{"formula": "InSn2Sb", "sg": "R3m, No. 160", "xc": "ML-r2SCAN+rVV10", "energy of formation [eV per atom]": -0.01}
{"formula": "C26H20MnN10O4S2", "sg": "P-1, No. 2", "xc": "ML-HSE06", "estimated band gap [eV]": 2.56}
{"formula": "non-crystalline As0.42Sb0.11Te0.12Se0.35", "xc": "an ML model of a learned potential", "density [g/cm³]": 4.75}
{"formula": "a-ZrO2 with a W3Pd metal gate", "xc": "ML-r2SCAN", "remark": "a learned potential made the glass; this method failed a lab check", "effective work function [eV]": 4.16}
{"formula": "Ra4Mg(CN2)4F2", "sg": "P21/c", "case": "F migration by the vacancy mechanism, charge: -1, path: the easiest", "xc": "ML-HSE06 on a learned potential's paths", "migration barrier [eV]": 1.81}
{"formula": "PbZrxTi1−xO3 (x = 0.25)/sodium tantalate heterojunction, strained to K0.5Na0.5Ta0.75Nb0.25O3 (001)", "xc": "an ML model of a dielectric-dependent hybrid+SOC", "remark": "this method failed a lab check", "hole barrier from the first layer into the second [eV]": 1.21}
{"formula": "Mg2Ni3S8 (100)", "sg": "C2/m, No. 12", "case": "from the bulk band edges", "xc": "ML-r2SCAN+U", "ionization potential [eV]": 6.17}
{"formula": "Sn3HfIr4 (113)", "sg": "P4/mmm, No. 123", "xc": "ML-r2SCAN", "surface energy [J/m²]": 1.27}
{"formula": "a-Zr0.57W0.11Si0.32 (mass density 2.310 g cm⁻³)", "xc": "ML-r2SCAN+rVV10", "remark": "a learned potential made the glass", "formation energy [eV/atom]": -0.35}
{"formula": "non-crystalline SrSiTaOxNy (Sr:Si:Ta = 36:35:29, O:N = 77:23)", "xc": "an ML model of a learned potential", "density [g/cm³]": 5.04}
{"formula": "Ta2Ru", "sg": "I4/mmm", "case": "(116) surface", "xc": "ML-PBEsol", "work function [eV]": 4.01}
{"formula": "Sr5Ge2As", "sg": "I4/mcm", "xc": "ML-r2SCAN", "estimated band gap [eV]": 0.00}